Estimates for ideal, clean interfaces

Calculations on Co<sub>2</sub>FeAl(110) covered by Ta<sub>4</sub>AlC<sub>3</sub>(0001) with estimated r2SCAN+rVV10 yield a work of separation of 4.9 J/m².

With estimated r2SCAN+rVV10, we obtain for Tl(0001) on C(0001) (graphite structure) (remark: this method failed its lab check) a work of separation of 0.4 J/m².

Calculations on P4/mmm TaRu(101) on I4/m Ti5Te4(110) with estimated r2SCAN+rVV10 yield a work of separation of 2 J/m².

With estimated r2SCAN+rVV10, we obtain for Ti<sub>3</sub>AlN(110) covered by Nb(110) a work of separation of 4.2 J/m².

With estimated r2SCAN+rVV10, we obtain for P63/mmc Hf3Al3C5(0001) on R-3m RbNdSe2(0001) (remark: this method failed a lab check: work of separation) a work of separation of 0.3 J/m².

With estimated r2SCAN+rVV10, we obtain for YPt<sub>3</sub>(111) covered by WB<sub>2</sub>(0001) a work of separation of 5.2 J/m².

With estimated r2SCAN+rVV10, we obtain for KErTe<sub>2</sub>(10-14) covered by ZrW<sub>2</sub>(110) (remark: this method failed a lab check: work of separation) a work of separation of 1.7 J/m².

With estimated r2SCAN+rVV10, we obtain for Li(110) on ZrSiO<sub>4</sub>(100) (zircon type) (remark: this method failed a lab check: a work of adhesion's change between two substrates) a work of separation of 1.2 J/m².

Calculations on Ag<sub>2</sub>SeO<sub>4</sub>(111) covered by Th<sub>2</sub>N<sub>2</sub>Te(101) with estimated r2SCAN+rVV10 yield a work of separation of 1.8 J/m².

Calculations on InTe(111) covered by V<sub>2</sub>B<sub>3</sub>(111) with estimated r2SCAN+rVV10 yield a work of separation of 1.6 J/m².

With estimated r2SCAN+rVV10, we obtain for WSi<sub>2</sub>(001) covered by Cu<sub>3</sub>Ge(001) a work of separation of 2.7 J/m².

With estimated r2SCAN+rVV10, we obtain for CuNbO<sub>3</sub>(110) covered by Ti<sub>4</sub>O<sub>5</sub>(001) (remark: this method failed a lab check: work of separation) a work of separation of 1.8 J/m².

Calculations on KBiS<sub>2</sub>(10-14) covered by Al(110) with estimated r2SCAN+rVV10 (remark: this method failed a lab check: work of separation) yield a work of separation of 0.8 J/m².

With estimated r2SCAN+rVV10, we obtain for FeCo(110) covered by Fe<sub>3</sub>Si(111) a work of separation of 4.2 J/m².

With estimated r2SCAN+rVV10, we obtain for CaMg<sub>2</sub>Bi<sub>2</sub>(0001) covered by rhombohedral InSe(0001) a work of separation of 0.3 J/m².

With estimated r2SCAN+rVV10, we obtain for Cmcm TiSi2(021) on Cmmm Ta5B6(111) a work of separation of 3.3 J/m².